Values estimated by a neural network

VN deposited on 4H-SiC(0001) by ML-r²SCAN → γ_int 0.30 J m⁻²
Hf₂Au deposited on diamond(001) by ML-r²SCAN → γ_int 2.84 J m⁻²
V₃Ir deposited on Si(001), with Be segregation by ML-r²SCAN → γ_int 0.91 J m⁻²
CuS deposited on AlGaN₂(101̄0) by ML-r²SCAN → γ_int 1.74 J m⁻²
Sc₅Si₃ deposited on CdZnTe₂(001) by ML-r²SCAN → γ_int -0.19 J m⁻²
ScIr deposited on Si(111) by ML-r²SCAN → γ_int 0.40 J m⁻²
ScAg on AlGaN2(10-10) by ML-r²SCAN → γ_int -1.54 J m⁻²
OsO₂ deposited on AlSb(001) by ML-r²SCAN → γ_int -4.32 J m⁻²
ZrNi2Si2 on O-terminated diamond(001) by ML-r²SCAN → γ_int -3.18 J m⁻²
Sc₅Si₃ deposited on Si(001), with Ca segregation by ML-r²SCAN → γ_int 0.66 J m⁻²
Pd on 4H-SiC(000-1) by ML-r²SCAN → γ_int -0.72 J m⁻²
V₃Rh deposited on ZnO(101̄0) by ML-r²SCAN → γ_int 0.96 J m⁻²
TiCu2Al on Ge(111) by ML-r²SCAN → γ_int 0.76 J m⁻²
Hf deposited on diamond(111) by ML-r²SCAN → γ_int 1.74 J m⁻²
IrSn deposited on N-terminated diamond(111) by ML-r²SCAN → γ_int 4.55 J m⁻²
MoN on CdSe(10-10) by ML-r²SCAN → γ_int -2.17 J m⁻²